amorphous Ti0.9Sc0.1O1.95 on Ga2AsP; ML-r²SCAN with hybrid band edges (remark: a learned potential made the glass; this method failed a lab check); conduction band discontinuity (Ti0.9Sc0.1O1.95 relative to Ga2AsP) 0.22 eV
amorphous Al0.8Si0.2O1.6 on AlGaAs2; ML-r²SCAN with hybrid band edges (remark: a learned potential made the glass; this method failed a lab check); conduction band discontinuity (Al0.8Si0.2O1.6 relative to AlGaAs2) 1.69 eV
amorphous Hf0.9B0.1O1.42N0.35 on GaN; ML-r²SCAN with hybrid band edges (remark: a learned potential made the glass; this method failed a lab check); conduction band discontinuity (Hf0.9B0.1O1.42N0.35 relative to GaN) 1.49 eV
a-Nb0.9Si0.1O2.45 deposited on GaN; ML-r²SCAN with hybrid band edges (remark: a learned potential made the glass; this method failed a lab check); conduction band discontinuity (Nb0.9Si0.1O2.45 relative to GaN) 0.82 eV
amorphous Al0.6Si0.4O0.38N0.88 on GaP; ML-r²SCAN with hybrid band edges (remark: a learned potential made the glass; this method failed a lab check); conduction band discontinuity (Al0.6Si0.4O0.38N0.88 relative to GaP) 1.52 eV
amorphous Sn0.9Zr0.1O2 on GaN; ML-r²SCAN with hybrid band edges (remark: a learned potential made the glass; this method failed a lab check); conduction band discontinuity (Sn0.9Zr0.1O2 relative to GaN) -0.98 eV
a-B0.8N0.2O1.7 deposited on GaN; ML-r²SCAN with hybrid band edges (remark: a learned potential made the glass; this method failed a lab check); conduction band discontinuity (B0.8N0.2O1.7 relative to GaN) 3.48 eV
amorphous Al0.9In0.1O1.5 on 4H-SiC; ML-r²SCAN with hybrid band edges (remark: a learned potential made the glass; this method failed a lab check); conduction band discontinuity (Al0.9In0.1O1.5 relative to 4H-SiC) 0.00 eV
a-Nb0.9Sc0.1O2.4 deposited on ML WS2; ML-r²SCAN with hybrid band edges (remark: a learned potential made the glass; this method failed a lab check); conduction band discontinuity (Nb0.9Sc0.1O2.4 relative to WS2) 0.05 eV
a-Lu2O3 deposited on GaAs; ML-r²SCAN with hybrid band edges (remark: a learned potential made the glass; this method failed a lab check); conduction band discontinuity (Lu2O3 relative to GaAs) 1.81 eV
a-Al0.5Si0.5O1.07N0.46 deposited on ML WS2; ML-r²SCAN with hybrid band edges (remark: a learned potential made the glass; this method failed a lab check); conduction band discontinuity (Al0.5Si0.5O1.07N0.46 relative to WS2) 1.90 eV
a-Y0.7Si0.3O1.65 deposited on 4H-SiC; ML-r²SCAN with hybrid band edges (remark: a learned potential made the glass; this method failed a lab check); conduction band discontinuity (Y0.7Si0.3O1.65 relative to 4H-SiC) 1.03 eV
a-Sm0.7Si0.3O0.66N0.66 deposited on GaN; ML-r²SCAN with hybrid band edges (remark: a learned potential made the glass; this method failed a lab check; 4f levels left out); conduction band discontinuity (Sm0.7Si0.3O0.66N0.66 relative to GaN) 1.09 eV
a-Hf0.8Si0.2O2 deposited on AlGaAs2; ML-r²SCAN with hybrid band edges (remark: a learned potential made the glass; this method failed a lab check); conduction band discontinuity (Hf0.8Si0.2O2 relative to AlGaAs2) 1.55 eV
a-Ti0.7Lu0.3O1.85 deposited on Si; ML-r²SCAN with hybrid band edges (remark: a learned potential made the glass; this method failed a lab check); conduction band discontinuity (Ti0.7Lu0.3O1.85 relative to Si) 0.36 eV
a-Ti0.6Be0.4O1.37N0.15 deposited on Ga2AsSb; ML-r²SCAN with hybrid band edges (remark: a learned potential made the glass; this method failed a lab check); conduction band discontinuity (Ti0.6Be0.4O1.37N0.15 relative to Ga2AsSb) 1.13 eV
amorphous Ga0.9Hf0.1O1.13N0.28 on monolayer MoS2; ML-r²SCAN with hybrid band edges (remark: a learned potential made the glass; this method failed a lab check); conduction band discontinuity (Ga0.9Hf0.1O1.13N0.28 relative to MoS2) 0.43 eV
a-Sc0.6Tm0.4O1.5 deposited on Ge; ML-r²SCAN with hybrid band edges (remark: a learned potential made the glass; this method failed a lab check; 4f levels left out); conduction band discontinuity (Sc0.6Tm0.4O1.5 relative to Ge) 2.79 eV
a-Al0.5Ta0.5O1.22N0.52 deposited on GaN; ML-r²SCAN with hybrid band edges (remark: a learned potential made the glass; this method failed a lab check); conduction band discontinuity (Al0.5Ta0.5O1.22N0.52 relative to GaN) 1.10 eV
a-Si0.6Be0.4O1.6 deposited on Si; ML-r²SCAN with hybrid band edges (remark: a learned potential made the glass; this method failed a lab check); conduction band discontinuity (Si0.6Be0.4O1.6 relative to Si) 2.87 eV
amorphous Sr2Ga2O5 on 4H-SiC; ML-r²SCAN with hybrid band edges (remark: a learned potential made the glass; this method failed a lab check); conduction band discontinuity (Sr2Ga2O5 relative to 4H-SiC) -0.37 eV
a-Ge0.8Lu0.2O1.9 deposited on 4H-SiC; ML-r²SCAN with hybrid band edges (remark: a learned potential made the glass; this method failed a lab check); conduction band discontinuity (Ge0.8Lu0.2O1.9 relative to 4H-SiC) -0.02 eV
a-Ba0.8B0.2O1.1 deposited on 4H-SiC; ML-r²SCAN with hybrid band edges (remark: a learned potential made the glass; this method failed a lab check); conduction band discontinuity (Ba0.8B0.2O1.1 relative to 4H-SiC) -0.22 eV
a-Al0.5Zr0.5O1.07N0.46 deposited on AlGaAs2; ML-r²SCAN with hybrid band edges (remark: a learned potential made the glass; this method failed a lab check); conduction band discontinuity (Al0.5Zr0.5O1.07N0.46 relative to AlGaAs2) 0.66 eV
amorphous Sr0.6Nb0.4O1.6 on 4H-SiC; ML-r²SCAN with hybrid band edges (remark: a learned potential made the glass; this method failed a lab check); conduction band discontinuity (Sr0.6Nb0.4O1.6 relative to 4H-SiC) -0.23 eV
amorphous N0.6Sc0.4O1.5 on GaN; ML-r²SCAN with hybrid band edges (remark: a learned potential made the glass; this method failed a lab check); conduction band discontinuity (N0.6Sc0.4O1.5 relative to GaN) 1.91 eV
a-Hf0.9Mg0.1O1.9 deposited on GaAs; ML-r²SCAN with hybrid band edges (remark: a learned potential made the glass; this method failed a lab check); conduction band discontinuity (Hf0.9Mg0.1O1.9 relative to GaAs) 2.13 eV
a-Sc0.7Zr0.3ON0.43 deposited on ML MoS2; ML-r²SCAN with hybrid band edges (remark: a learned potential made the glass; this method failed a lab check); conduction band discontinuity (Sc0.7Zr0.3O1N0.43 relative to MoS2) 2.09 eV
a-Ge0.6Hf0.4O2 deposited on 4H-SiC; ML-r²SCAN with hybrid band edges (remark: a learned potential made the glass; this method failed a lab check); conduction band discontinuity (Ge0.6Hf0.4O2 relative to 4H-SiC) 0.46 eV
a-Si0.7Ti0.3O2 deposited on Si3Ge; ML-r²SCAN with hybrid band edges (remark: a learned potential made the glass; this method failed a lab check); conduction band discontinuity (Si0.7Ti0.3O2 relative to Si3Ge) 1.58 eV
a-Si0.7La0.3O1.85 deposited on 4H-SiC; ML-r²SCAN with hybrid band edges (remark: a learned potential made the glass; this method failed a lab check); conduction band discontinuity (Si0.7La0.3O1.85 relative to 4H-SiC) 2.34 eV
a-Ti0.7Hf0.3O2 deposited on GaN; ML-r²SCAN with hybrid band edges (remark: a learned potential made the glass; this method failed a lab check); conduction band discontinuity (Ti0.7Hf0.3O2 relative to GaN) 0.81 eV